Estimates for ideal, clean interfaces

We ran ML-predicted r2SCAN+rVV10 on hexagonal C(0001) grown on cubic TiPtSn(110) (remark: this method failed a lab check: work of separation) and found that its work of separation is 0.49 J m-2.
When matlockite-type BaHCl(101) grown on cubic RbH(100) is calculated with ML-predicted r2SCAN+rVV10, the work of separation is 0.27 J m-2.
When P-3m1 PdTe2(0001) on R-3m BaGeF6(11-20) is calculated with ML-predicted r2SCAN+rVV10 (remark: this method failed a lab check: work of separation), the work of separation is 0.17 J m-2.
When orthorhombic Sr2Sn(001) grown on cubic CaS(100) is calculated with ML-predicted r2SCAN+rVV10, the work of separation is 0.59 J m-2.
We ran ML-predicted r2SCAN+rVV10 on cubic PbS(100) grown on hexagonal Na3P(0001) and found that its work of separation is 0.69 J m-2.
We ran ML-predicted r2SCAN+rVV10 on tetragonal MnO2(100) grown on tetragonal CuInSe2(101) and found that its work of separation is 0.8 J m-2.
We ran ML-predicted r2SCAN+rVV10 on cubic Pd3Sn(111) grown on B1 ThSe(100) and found that its work of separation is 2.22 J m-2.
When hexagonal K3As(0001) grown on trigonal TiS2(0001) is calculated with ML-predicted r2SCAN+rVV10, the work of separation is 0.79 J m-2.
We ran ML-predicted r2SCAN+rVV10 on Pm-3m ScAl3(110) on P63/mmc InGaO3(11-20) (remark: this method failed a lab check: work of separation) and found that its work of separation is 2.67 J m-2.
When Cmmm Nb5B6(010) on P6/mmm MgB2(10-11) is calculated with ML-predicted r2SCAN+rVV10, the work of separation is 3.59 J m-2.
When Pnma Co2Si(101) on I4/mcm V5Si3(110) is calculated with ML-predicted r2SCAN+rVV10, the work of separation is 5.21 J m-2.
We ran ML-predicted r2SCAN+rVV10 on hexagonal close-packed Os(0001) grown on hexagonal ZnO(10-10) (remark: this method failed a lab check: work of separation) and found that its work of separation is 1.92 J m-2.
We ran ML-predicted r2SCAN+rVV10 on B32 LiGa(110) grown on orthorhombic RbO(011) (remark: this method failed a lab check: work of separation) and found that its work of separation is 0.52 J m-2.
We ran ML-predicted r2SCAN+rVV10 on a Sr(111)/CaMoO4(001) stack (remark: this method failed a lab check: a work of adhesion's change between two substrates) and found that its work of separation is 1.14 J m-2.
When orthorhombic SrCaGe(001) grown on trigonal Tm2O2S(0001) is calculated with ML-predicted r2SCAN+rVV10, the work of separation is 1.08 J m-2.
When hexagonal InGaO3(0001) grown on orthorhombic SrGd2O4(100) is calculated with ML-predicted r2SCAN+rVV10, the work of separation is 2.1 J m-2.